# Properties predicted by machine learning (not simulated directly)

Compound & Symmetry & Theory & Compression modulus [GPa] \\
\hline
Li2SnF6 & P-3m1 & ML-r2SCAN meta-GGA & 49.5 \\
La3SbTe2 & C2/c & ML-r²SCAN+rVV10 & 59 \\
Mg9InSi2 & P-3m1 & ML-r2SCAN meta-GGA & 49.4 \\
Au$_{5}$PtPd$_{4}$ & P$\bar{1}$ & ML-r2SCAN meta-GGA & 177 \\
W$_{5}$CrSc$_{2}$B$_{2}$ & P4/mbm & ML-r2SCAN meta-GGA & 230 \\
Fe$_{8}$La$_{6}$S$_{15}$ & I4/m & ML-r2SCAN meta-GGA & 71 \\
Sb$_{3}$Te$_{7}$ & I4/mmm & ML-r²SCAN+rVV10 & 45.2 \\
Tl2Pb2Sr2GeSiO8 & P-1 & ML-r²SCAN+U & 33.3 \\
ordered CdTe$_{0.75}$S$_{0.25}$ & P2 & ML-r²SCAN+rVV10 & 46.1 \\
BeGa3GeN5 & C2/m & ML-r2SCAN meta-GGA & 195 \\
CaCuSc$_{2}$Ti$_{2}$As$_{6}$O$_{24}$ & R3 & ML-r²SCAN+U & 98 \\
Hf$_{2}$Si$_{4}$AgPd$_{2}$Au & Pccm & ML-r2SCAN meta-GGA & 152 \\
RhCo$_{2}$Fe$_{4}$Ti$_{3}$ & P$\bar{4}$3m & ML-r2SCAN meta-GGA & 169 \\
W7Ge12Sb20 & I-4m2 & ML-DFT (PBEsol) & 91 \\
CuNi$_{5}$Ge$_{3}$ & P6$_{3}$/mcm & ML-r2SCAN meta-GGA & 182 \\
PtGa40Au15 & P1 & ML-r2SCAN meta-GGA & 86 \\